Surrogate-model predictions

| crystal | functional | remark | result |
|---|---|---|---|
| ZrS2 (0001)/ScAlN2 (010) [wurtzite (10-10)] | surrogate r²SCAN+rVV10 | - | work of interfacial separation 0.85 J m-2 |
| Ta2C (0001)/BaSiO3 (001) | surrogate r²SCAN+rVV10 | this method failed a lab check: work of separation | work of interfacial separation 0.97 J m-2 |
| CaO2 (001)/BaMg2Sb2 (10-11) | surrogate r²SCAN+rVV10 | - | work of interfacial separation 0.61 J m-2 |
| YGa2 (0001)/MoN (11-20) | surrogate r²SCAN+rVV10 | - | work of interfacial separation 3.14 J m-2 |
| Sc5Ge3 (0001)/TaAs2 (20-1) | surrogate r²SCAN+rVV10 | - | work of interfacial separation 2.55 J m-2 |
| I4/mmm Ba2ZrO4(001) on F-43m AlAs(110) | surrogate r²SCAN+rVV10 | - | work of interfacial separation 0.66 J m-2 |
| NbRu (101)/perovskite CaSnO3 (010) | surrogate r²SCAN+rVV10 | this method failed a lab check: work of separation | work of interfacial separation 3.35 J m-2 |
| quartz-structured GeO2 (0001)–Ca (111) interface | surrogate r²SCAN+rVV10 | this method failed a lab check: a work of adhesion's change between two substrates | work of separation (WoS) 1.67 J m-2 |
| Nb3Se4 (11-20)/NiTe2 (0001) | surrogate r²SCAN+rVV10 | - | work of interfacial separation 0.33 J m-2 |
| I4/m Ti5Se4(100) on Pm-3m FeCo(110) | surrogate r²SCAN+rVV10 | - | work of interfacial separation 2.31 J m-2 |
| Ru (0001)/Ag2BaGeS4 (001) | surrogate r²SCAN+rVV10 | this method failed a lab check: work of separation | work of interfacial separation 1.99 J m-2 |
| Ta-terminated ε-TaN-structured TaN (0001)–Zr (0001) interface | surrogate r²SCAN+rVV10 | this method has passed no lab check, and failed one on pairs that react | work of separation (WoS) 4.74 J m-2 |